Surrogate-model predictions

Pd2B (110) [Pnnm] on SnO2 (100) [P42/mnm] | ML-estimated r2SCAN+rVV10 (remark: this method failed a lab check: work of separation) | ideal work of separation 0.99 J/m2
Nb2Se9 (001) [P-1] on ThCl4 (001) [I41/amd] | ML-estimated r2SCAN+rVV10 | ideal work of separation 0.24 J/m2
Fd-3m Ge(110) on I41/a BaMoO4(001) | ML-estimated r2SCAN+rVV10 | ideal work of separation 0.5 J/m2
Fm-3m NbN(100) on Im-3m Na(100) | ML-estimated r2SCAN+rVV10 | ideal work of separation 0.61 J/m2